Estimated by a model fitted to DFT

ML-predicted hybrid DFT (HSE06) run on 4H-SiC (P63mc), F on C's site next to O on Si's site (remark: shallow levels aren't counted) finished: transition level ε(+2/+1) measured from the VBM = 1.2 eV
ML-hybrid DFT (HSE06) run on monoclinic hafnia (P21/c), beryllium–zirconium defect pair (BeHf–ZrHf) finished: pair binding energy for neutral defects (isolated defects minus complex) = 0.14 eV
surrogate hybrid DFT (HSE06) run on InGaZnO4 (P2/m), Mg on Zn's site next to Na on Zn's site, an ordered alloy finished: pair binding energy for E_F at the CBM (isolated defects minus complex) = 0.02 eV
estimated hybrid DFT (HSE06) run on α-aluminum oxide, fluorine–potassium defect pair (F_O–K_i) finished: pair binding energy for E_F at midgap (isolated defects minus complex) = -0.34 eV
ML-estimated hybrid DFT (HSE06) run on 2H-tungsten diselenide (P63/mmc), carbon–selenium defect pair (CW–SeW) finished: pair binding energy for E_F at midgap (isolated defects minus complex) = 0.23 eV
ML-hybrid DFT (HSE06) run on α-quartz SiO2 (P3221), As on Si's site next to Hf on Si's site finished: pair binding energy for As_Si (q = +1) + Hf_Si (q = 0) → (As_Si-Hf_Si) (q = +1) (isolated defects minus complex) = 0.26 eV
ML-estimated hybrid DFT (HSE06) run on w-aluminum nitride, tin–hydrogen defect pair (Sn_Al–H_i) (remark: shallow levels aren't counted) finished: transition level ε(0/-2) measured from the VBM = 5.11 eV
ML-predicted hybrid DFT (HSE06) run on baddeleyite (zirconium dioxide), manganese–nitrogen defect pair (Mn_Zr–N_i) finished: pair binding energy for Mn_Zr (q = -1) + N_i (q = -1) → (Mn_Zr-N_i) (q = -2) (isolated defects minus complex) = 0.56 eV
ML-estimated hybrid DFT (HSE06) run on cubic calcium fluoride (CaF2) (Fm-3m), cadmium–lanthanum defect pair (CdCa–LaCa) finished: pair binding energy for Cd_Ca (q = 0) + La_Ca (q = +1) → (Cd_Ca-La_Ca) (q = +1) (isolated defects minus complex) = 0.18 eV
estimated hybrid DFT (HSE06) run on bixbyite In2O3 (Ia-3), Ag on In's site next to interstitial Cl finished: pair binding energy for Ag_In (q = -1) + Cl_i (q = +1) → (Ag_In-Cl_i) (q = 0) (isolated defects minus complex) = 0.99 eV
ML-predicted hybrid DFT (HSE06) run on hexagonal boron nitride, chlorine–phosphorus defect pair (ClN–PB) (remark: shallow levels aren't counted) finished: transition level ε(+1/0) measured from the VBM = 3.43 eV
ML-predicted hybrid DFT (HSE06) run on diamond cubic silicon, arsenic–iodine defect pair (AsSi–ISi) (remark: shallow levels aren't counted) finished: transition level ε(+1/0) measured from the VBM = 0.82 eV